# Approximate values from a learned model for real and hypothetical materials (not first-principles results)

We ran ML-HSE on the (100) surface of Ba2SeS (P4/mmm) (from the bulk band edges) and found that its VBM depth below vacuum is 4.99 eV.

When the (010) surface of Sn2As2O7 (P-1) (from the bulk band edges) is calculated with ML-HSE, the VBM depth below vacuum is 6.53 eV.

We ran ML-r2SCAN+rVV10 on the (110) surface of ZnGeSb2 (I-42d) (from the bulk band edges) and found that its VBM depth below vacuum is 4.61 eV.

When the (010) surface of Pb5O2(AsO4)2 (P-1) (from the bulk band edges) is calculated with ML-HSE, the VBM depth below vacuum is 6.12 eV.

When the (11-2) surface of Sc3ONSe2 (C2/m) (from the bulk band edges) is calculated with ML-r²SCAN, the VBM depth below vacuum is 5.25 eV.

When the (01-1) surface of Ti3Mn2Tc3Pb4O18 (P-1) (from the bulk band edges) is calculated with ML-r2SCAN+U, the VBM depth below vacuum is 4.79 eV.

When the (100) surface of Pb2SiTiO6 (I4mm) (from the bulk band edges) is calculated with ML-HSE, the VBM depth below vacuum is 6.50 eV.

We ran ML-HSE on the (110) surface of Sr2BaGe2OS6 (P-421m) (from the bulk band edges) and found that its VBM depth below vacuum is 6.43 eV.